Estimates, from a fitted model

Columns: ML-estimated band gap energy [electronvolts]; ML-estimated enthalpy of formation ΔH_f [eV atom⁻¹]
Li0.8Rb0.2MgN: 2.91, -0.75
Ir0.95Zn0.05As2: 1.06, -0.49
GaP0.7Sb0.3: 1.71, -0.40
CrPb2SeO4: 2.08, -1.43
Zr0.3Ti0.7S3: 1.21, -1.36
SiFeBi2O6: 2.13, -1.88
GeS0.4O1.6 (I-42d): 4.52, -1.62
ZnGa2GeP4: 2.07, -0.39